According to ML-DFT-r2SCAN, MgCoFO6 [P312] has an electron effective mass m* of 6 m0.